Surrogate-model predictions

Sc2O3 (space group Ia-3), S migration by the vacancy mechanism, bixbyite, on O's site, paired with a vacancy of O, charge +2 by ML-predicted r2SCAN → long-range migration barrier 1.9 eV
CdTe (space group F-43m), P interstitial in charge state +3, zinc-blende by ML-estimated r2SCAN → migration barrier 0.91 eV
SiC, In(i)^+3, 4H by ML-estimated HSE06 → activation energy for migration 2.23 eV
θ-Al2O3, C on interstitial sites with charge +4 by ML-estimated r2SCAN → activation energy for migration 1.72 eV
CaF2, K in interstitial configuration with charge +1, fluorite-type by ML-predicted r2SCAN → migration enthalpy 2.04 eV
ZrO2 (space group P42/nmc), Sc hopping via vacancies, tetragonal, on Zr's site, paired with a vacancy of Zr, charge -5 by ML-HSE06 → hopping barrier for long-range diffusion 3.02 eV
cuprite Cu2O, interstitially diffusing As in charge state +3 by ML-HSE06 → energy barrier for diffusion (excluding formation) 0.89 eV
LiTaO3 (space group R3c), migration of interstitial Be, rhombohedral, charge +2 by ML-HSE06 → kinetic barrier to long-range diffusion 0.95 eV
ZnS (space group F-43m), cobalt migration by the interstitial mechanism, zinc-blende, charge +2 by ML-r2SCAN → kinetic barrier to long-range diffusion 0.5 eV
GaSb (space group F-43m), Si_i in charge state 0, zinc-blende by estimated r2SCAN → rate-limiting migration barrier 0.55 eV
HfO2 (space group Pca21), interstitial Ru atom in the +2 charge state, polar orthorhombic by surrogate r2SCAN → migration barrier 3.2 eV
C (space group Fd-3m), -1 state of Ga(C) diffusing via V(C), diamond-cubic by ML-r2SCAN → energy barrier for diffusion (excluding formation) 8.92 eV